Neural-network predictions for real and hypothetical materials (not calculations):

Formula; Symmetry; Functional; Result
tetragonal Zn₂GaScB; P4/mmm, tetragonal; ML-r²SCAN; density of states at the Fermi level 0.239 per eV per atom
tetragonal Pt₉Mo₂Ca; P4/mmm, tetragonal; ML-r²SCAN; solar absorptance of an opaque sample 36.2 %
rhombohedral IrMn₃Ta₂; R-3m, rhombohedral; ML-r²SCAN; transport spin polarization -1 %
tetragonal PtMoCuHf; P4mm, tetragonal; ML-r²SCAN; A_U 0.58